Machine-learning estimates, not calculations

compound & theory & remark & result \\
\hline
NbGa3(001) on FeAs2(101) & surrogate r2SCAN+rVV10 & this method failed a lab check: work of separation & ideal work of separation (W_sep) 2.5 J m⁻² \\
P42/mnm IrO2(110) on P213 CoSi(100) & surrogate r2SCAN+rVV10 & - & ideal work of separation (W_sep) 2.8 J m⁻² \\
P42/mnm MoO2(100) on R-3m RbHoSe2(0001) & surrogate r2SCAN+rVV10 & this method failed a lab check: work of separation & ideal work of separation (W_sep) 0.3 J m⁻² \\
Pt(001) in contact with Fe2P-structured Pd2Si(10−11) & surrogate r2SCAN+rVV10 & this method has passed no lab check, and failed one on pairs that react & separation work 3.7 J m⁻² \\
Pmmn Ag3Sn(001) on Pmmm KAuO2(011) & surrogate r2SCAN+rVV10 & this method failed a lab check: work of separation & ideal work of separation (W_sep) 0.7 J m⁻² \\
LaPt2(111) on Ta(110) & surrogate r2SCAN+rVV10 & - & ideal work of separation (W_sep) 3.4 J m⁻² \\
MgF2(100) on LaYO3(100) & surrogate r2SCAN+rVV10 & - & ideal work of separation (W_sep) 1.1 J m⁻² \\
RbSmO2(0001) on RbN3(100) & surrogate r2SCAN+rVV10 & - & ideal work of separation (W_sep) 0.3 J m⁻² \\
Ba3V2O8(0001) on MgAl2O4(111) & surrogate r2SCAN+rVV10 & - & ideal work of separation (W_sep) 2.3 J m⁻² \\
Mo5Ge3(101) on Si2N2O(100) & surrogate r2SCAN+rVV10 & this method failed a lab check: work of separation & ideal work of separation (W_sep) 3 J m⁻² \\
Pm-3m Ba3SnO(110) on Pm-3m TmMg(110) & surrogate r2SCAN+rVV10 & - & ideal work of separation (W_sep) 1 J m⁻² \\
YSi(001) on TaAs2(10-1) & surrogate r2SCAN+rVV10 & - & ideal work of separation (W_sep) 1.5 J m⁻² \\